Surrogate-model predictions for materials that may not exist (not simulated directly):

Calculations on a (001)-oriented Be2FeO3F surface (space group P4/nmm) (from the bulk band edges) with ML-r2SCAN+U yield an ionization energy of 7.99 eV. Calculations on amorphous Si65Co25P10 oxide with ML-r2SCAN with HSE06's shift (remark: a learned potential made the glass; this method failed a lab check) yield an estimated band gap energy by the Tauc method of 4.83 eV.